Estimated by a model fitted to DFT

Task: estimate the ML-r²SCAN+rVV10 result for Pm-3m TmAu(110) on Fm-3m Co2MnSn(111).
Answer: ideal work of separation 3.33 J m⁻²

Q: What does ML-r²SCAN+rVV10 give for tetragonal AgYTe2(100)/orthorhombic LiC(011)?
A: The ideal work of separation is 0.25 J m⁻².